Estimated by a model fitted to DFT

With ML-r2SCAN+rVV10, we obtain for face-centered cubic platinum(111) on tetragonal titanium trialuminide (001) a work of separation (WoS) of 5.18 J/m^2.
Calculations on hexagonal cobalt(101̄0) on cubic ZrRh₃(111) with ML-r2SCAN+rVV10 yield a work of separation (WoS) of 4.19 J/m^2.
With ML-r2SCAN+rVV10, we obtain for bct protactinium(101) on tetragonal NbRu(111) a work of separation (WoS) of 5.23 J/m^2.
With ML-r2SCAN+rVV10, we obtain for monoclinic tantalum diantimonide (201̄) on cubic gallium antimonide (110) (remark: this method failed a lab check: work of separation) a work of separation (WoS) of 0.71 J/m^2.
Calculations on the WC-terminated ditungsten carbide (110)/lithium(110) interface with ML-r2SCAN+rVV10 (remark: this method has passed no lab check, and failed one on pairs that react) yield an interfacial cleavage energy of 2.72 J/m^2.
With ML-r2SCAN+rVV10, we obtain for cubic lanthanum dihydride (111) on hexagonal InGaO₃(101̄0) (remark: this method failed a lab check: work of separation) a work of separation (WoS) of 1.79 J/m^2.
Calculations on the aluminum nitride (101̄0)/molybdenum(110) interface with ML-r2SCAN+rVV10 (remark: this method failed its lab check) yield an interfacial cleavage energy of 3.13 J/m^2.
With ML-r2SCAN+rVV10, we obtain for hexagonal molybdenum monocarbide (101̄0) on cubic HfPdSn(100) (remark: this method failed a lab check: work of separation) a work of separation (WoS) of 3.27 J/m^2.
With ML-r2SCAN+rVV10, we obtain for I4/mcm Ta2B(001) on P-43m Cu3TaSe4(100) (remark: this method failed a lab check: work of separation) a work of separation (WoS) of 1.57 J/m^2.
With ML-r2SCAN+rVV10, we obtain for CsCl-type HoRh(100) on rhombohedral KNdTe₂(0001) (remark: this method failed a lab check: work of separation) a work of separation (WoS) of 0.44 J/m^2.
With ML-r2SCAN+rVV10, we obtain for Chevrel-phase Mo₃Te₄(101̄1) on cubic YZn(110) a work of separation (WoS) of 1.9 J/m^2.
Calculations on Pm-3m FeNi3(111) on Pnma Ni2Si(101) with ML-r2SCAN+rVV10 yield a work of separation (WoS) of 4.29 J/m^2.
With ML-r2SCAN+rVV10, we obtain for cubic MgAu(110) on tetragonal yttrium disilicide (103) a work of separation (WoS) of 1.57 J/m^2.
With ML-r2SCAN+rVV10, we obtain for tetragonal Ba₂Nb₅O₉(001) on orthorhombic lanthanum yttrium oxide (100) (remark: this method failed a lab check: work of separation) a work of separation (WoS) of 1.21 J/m^2.
With ML-r2SCAN+rVV10, we obtain for Im-3m Ta(100) on P21/c MoO2(100) a work of separation (WoS) of 3.2 J/m^2.
Calculations on the yttrium fluoride (010)/sodium(110) interface with ML-r2SCAN+rVV10 (remark: this method failed a lab check: a work of adhesion's change between two substrates) yield an interfacial cleavage energy of 0.42 J/m^2.
With ML-r2SCAN+rVV10, we obtain for P6/mmm YSi2(11-20) on P6/mmm MgB2(10-10) a work of separation (WoS) of 2.74 J/m^2.
Calculations on Fm-3m NdSe(100) on I4/mmm PbF4(001) with ML-r2SCAN+rVV10 (remark: this method failed a lab check: work of separation) yield a work of separation (WoS) of 5.17 J/m^2.
Calculations on the dititanium nitride (101)/iridium(111) interface with ML-r2SCAN+rVV10 (remark: this method has passed no lab check, and failed one on pairs that react) yield an interfacial cleavage energy of 4.32 J/m^2.
Calculations on P4/mmm NbIr(110) on Cmcm ZrSi2(021) with ML-r2SCAN+rVV10 yield a work of separation (WoS) of 4.23 J/m^2.
With ML-r2SCAN+rVV10, we obtain for tetragonal TiGa₃(001) on cubic SiC₂N₄(110) (remark: this method failed a lab check: work of separation) a work of separation (WoS) of 0.62 J/m^2.
Calculations on cubic BaMoO₃(100) on tetragonal trinickel phosphide (110) with ML-r2SCAN+rVV10 yield a work of separation (WoS) of 1.85 J/m^2.
With ML-r2SCAN+rVV10, we obtain for tetragonal cobalt distannide (110) on chalcopyrite magnesium germanium phosphide (101) (remark: this method failed a lab check: work of separation) a work of separation (WoS) of 1.34 J/m^2.
Calculations on tetragonal neodymium oxybromide (001) on cubic barium magnesium tungstate (100) with ML-r2SCAN+rVV10 yield a work of separation (WoS) of 0.43 J/m^2.